Surrogate-model predictions

| crystal | functional | remark | result |
|---|---|---|---|
| cubic GaAs(110)/tetragonal InGaAs₂(112) [zincblende (110)] stack | ML-estimated r2SCAN+rVV10 | - | separation work 1.6 J m-2 |
| rhombohedral SrSn₂As₂(0001)/cubic GeTe(111) stack | ML-estimated r2SCAN+rVV10 | this method failed a lab check: work of separation | separation work 0.6 J m-2 |
| orthorhombic BaAg₂(112)/fcc Pb(110) stack | ML-estimated r2SCAN+rVV10 | - | separation work 1.3 J m-2 |
| cubic GaP(100)/orthorhombic Bi₂TeO₅(100) stack | ML-estimated r2SCAN+rVV10 | - | separation work 0.7 J m-2 |
| γ′-Cu₃Al(001)/fcc Ag(110) stack | ML-estimated r2SCAN+rVV10 | - | separation work 2.6 J m-2 |
| cubic Pd₃Sn(111)/L12 VIr₃(111) stack | ML-estimated r2SCAN+rVV10 | - | separation work 4.1 J m-2 |
| cubic TmMg(110)/rhombohedral Sb(0001) stack | ML-estimated r2SCAN+rVV10 | - | separation work 1.5 J m-2 |
| tetragonal Ta₂B(001)/cubic Mg₃NF₃(100) stack | ML-estimated r2SCAN+rVV10 | this method failed a lab check: work of separation | separation work 1.8 J m-2 |
| P213 PdGa(111) on P-3m1 HfS2(0001) | ML-estimated r2SCAN+rVV10 | this method failed a lab check: work of separation | separation work 1 J m-2 |
| Fm-3m ThSe(100) on P63/mmc MnSb(10-10) | ML-estimated r2SCAN+rVV10 | - | separation work 1.4 J m-2 |
| Pm-3m ScPd3(110) on P63/mmc Pt2Si3(0001) | ML-estimated r2SCAN+rVV10 | - | separation work 3.5 J m-2 |
| cubic TiC(100)/defect chalcopyrite ZnAl₂Te₄(100) stack | ML-estimated r2SCAN+rVV10 | this method failed a lab check: work of separation | separation work 0.3 J m-2 |
| kesterite Cu₂ZnSnS₄(100)/orthorhombic V₂MoO₈(010) stack | ML-estimated r2SCAN+rVV10 | - | separation work 0.5 J m-2 |
| Au(001) deposited on SrO-terminated SrTiO₃(001) | ML-estimated r2SCAN+rVV10 | this method failed a lab check: a work of adhesion's change between two substrates | ideal work of separation (W_sep) 0.9 J m-2 |
| trigonal Sc₂C(01-11)/orthorhombic PtGe(001) stack | ML-estimated r2SCAN+rVV10 | - | separation work 2.9 J m-2 |
| CsCl-type PrCd(100)/monoclinic TaSb₂(10-1) stack | ML-estimated r2SCAN+rVV10 | - | separation work 2.2 J m-2 |
| hexagonal ScTe(10-10)/rhombohedral PtTe(0001) stack | ML-estimated r2SCAN+rVV10 | - | separation work 0.3 J m-2 |
| D03 LaMg₃(110)/hexagonal NbB₂(10-11) stack | ML-estimated r2SCAN+rVV10 | - | separation work 2.6 J m-2 |
| tetragonal CuAu(001)/InSe(0001) (P6₃/mmc) stack | ML-estimated r2SCAN+rVV10 | this method failed a lab check: work of separation | separation work 1 J m-2 |
| WC-type ZrTe(10-10)/hexagonal NiSb(10-10) stack | ML-estimated r2SCAN+rVV10 | - | separation work 0.6 J m-2 |
| tetragonal Nb₅Se₄(110)/tetragonal Zr₃GeO₈(001) stack | ML-estimated r2SCAN+rVV10 | this method failed a lab check: work of separation | separation work 1.1 J m-2 |
| AlB2-type ThNi₂(0001)/hexagonal WS₂(0001) stack | ML-estimated r2SCAN+rVV10 | this method failed a lab check: work of separation | separation work 1.4 J m-2 |
| hexagonal WSe₂(0001)/trigonal ZrSe₂(0001) stack | ML-estimated r2SCAN+rVV10 | - | separation work 0.3 J m-2 |
| tetragonal FePt(001)/tetragonal TiSb₂(101) stack | ML-estimated r2SCAN+rVV10 | - | separation work 3.6 J m-2 |
| Fm-3m HoS(100) on Cmcm ZrTe5(010) | ML-estimated r2SCAN+rVV10 | - | separation work 0.7 J m-2 |
| hexagonal CrSb(10-10)/orthorhombic Bi₂TeO₅(100) stack | ML-estimated r2SCAN+rVV10 | this method failed a lab check: work of separation | separation work 0.2 J m-2 |
| L10 MnPt(110)/tetragonal BaTe₃(101) stack | ML-estimated r2SCAN+rVV10 | this method failed a lab check: work of separation | separation work 1.7 J m-2 |
| cubic YP(100)/rock-salt LiH(100) stack | ML-estimated r2SCAN+rVV10 | this method failed a lab check: work of separation | separation work 0.4 J m-2 |
| tetragonal TaP(001)/trigonal HfSe₂(0001) stack | ML-estimated r2SCAN+rVV10 | this method failed a lab check: work of separation | separation work 2 J m-2 |
| Pnma ZrPtGe(001) on Pm-3m Pd3Sn(110) | ML-estimated r2SCAN+rVV10 | - | separation work 3.3 J m-2 |
| Pm-3m TmMg(100) on Pnma CsPbBr3(010) | ML-estimated r2SCAN+rVV10 | this method failed a lab check: work of separation | separation work 1.8 J m-2 |
| hexagonal Ru(10-11)/orthorhombic ZrPtGe(001) stack | ML-estimated r2SCAN+rVV10 | - | separation work 4.4 J m-2 |